Surrogate-model predictions

hexagonal Tc(0001)/orthorhombic Cr3C2(001) / ML-estimated r2SCAN+rVV10 / work of separation (WoS) 5.05 J/m2
tetragonal SrGa4(101)/hexagonal Ni3N(10-11) / ML-estimated r2SCAN+rVV10 / work of separation (WoS) 3.91 J/m2
B-terminated aluminium diboride-type NbB2(0001)/Pd(111) interface / ML-estimated r2SCAN+rVV10 (remark: this method has passed no lab check, and failed one on pairs that react) / interfacial cleavage energy 4.22 J/m2
La(001) on SiO2(001) (α-cristobalite structure) / ML-estimated r2SCAN+rVV10 (remark: this method failed a lab check: a work of adhesion's change between two substrates) / interfacial cleavage energy 2.93 J/m2
fcc Pt(100)/η′-Cu6Sn5(001) / ML-estimated r2SCAN+rVV10 / work of separation (WoS) 3.71 J/m2
P6/mmm LaZn5(0001) on Pm-3m NiAl(111) / ML-estimated r2SCAN+rVV10 / work of separation (WoS) 3.23 J/m2
Pm-3m SrMg(100) on Fm-3m Al(110) / ML-estimated r2SCAN+rVV10 / work of separation (WoS) 1.91 J/m2
P-6m2 MoC(11-20) on P63/mmc BaNiO3(11-20) / ML-estimated r2SCAN+rVV10 (remark: this method failed a lab check: work of separation) / work of separation (WoS) 1.98 J/m2
fcc Au(111)/γ-Li3PO4(100) / ML-estimated r2SCAN+rVV10 (remark: this method failed a lab check: work of separation) / work of separation (WoS) 0.56 J/m2
I-42d CuInS2(103) on Ibam SiS2(100) / ML-estimated r2SCAN+rVV10 / work of separation (WoS) 0.28 J/m2
P4/nmm InBi(102) on Cmcm Zr3AlN(021) / ML-estimated r2SCAN+rVV10 / work of separation (WoS) 2.18 J/m2
P63/mmc Ti3AlC2(0001) on Pa-3 RuTe2(111) / ML-estimated r2SCAN+rVV10 (remark: this method failed a lab check: work of separation) / work of separation (WoS) 3.24 J/m2
cubic Pd3Sn(111)/hexagonal Ti2InN(0001) / ML-estimated r2SCAN+rVV10 / work of separation (WoS) 4.25 J/m2
bcc Mo(110)/cubic Fe3O4(100) / ML-estimated r2SCAN+rVV10 / work of separation (WoS) 3.27 J/m2
fcc Co(111)/monoclinic TiO(20-1) / ML-estimated r2SCAN+rVV10 / work of separation (WoS) 3.51 J/m2
orthorhombic SrZrO3(001)/monoclinic LaTaO4(100) / ML-estimated r2SCAN+rVV10 / work of separation (WoS) 1.27 J/m2
tetragonal Ni3P(110)/cubic SnF3(110) / ML-estimated r2SCAN+rVV10 (remark: this method failed a lab check: work of separation) / work of separation (WoS) 0.7 J/m2
bcc Mo(110)/tetragonal CdZnTe2(112) [zincblende (110)] / ML-estimated r2SCAN+rVV10 (remark: this method failed a lab check: work of separation) / work of separation (WoS) 2.04 J/m2
Fm-3m Ag(100) on Fm-3m GeTe(110) / ML-estimated r2SCAN+rVV10 (remark: this method failed a lab check: work of separation) / work of separation (WoS) 1.11 J/m2
Fd-3m Bi2Ru2O7(100) on P63mc CdSe(11-20) / ML-estimated r2SCAN+rVV10 (remark: this method failed a lab check: work of separation) / work of separation (WoS) 0.97 J/m2
Pm-3m Ba3SnO(100) on Pm-3m BaMoO3(110) / ML-estimated r2SCAN+rVV10 / work of separation (WoS) 1.33 J/m2
I-42d CuGaSe2(110) on Fm-3m Li3Sb(110) / ML-estimated r2SCAN+rVV10 / work of separation (WoS) 0.72 J/m2
tetragonal Zr5Te4(100)/cementite-type Cr3C(011) / ML-estimated r2SCAN+rVV10 / work of separation (WoS) 2.12 J/m2
Heusler Co2FeSi(110)/tetragonal Sn(100) / ML-estimated r2SCAN+rVV10 / work of separation (WoS) 2.32 J/m2